Output of a DFT surrogate for possibly hypothetical materials

We ran an ML model of a learned potential on amorphous Si54La32Mg14 oxide and found that its density (d) is 3.90 g/cm³.
When a-Si$_{0.86}$Ti$_{0.08}$Al$_{0.06}$O$_{1.111}$N$_{0.572}$ is calculated with an ML model of a learned potential, the density (d) is 2.64 g/cm³.
When amorphous Sb25Ga13Se62 is calculated with an ML model of a learned potential, the density (d) is 5.06 g/cm³.
We ran an ML model of a learned potential on a-Ge$_{32}$Si$_{17}$Se$_{18}$S$_{33}$ and found that its density (d) is 3.13 g/cm³.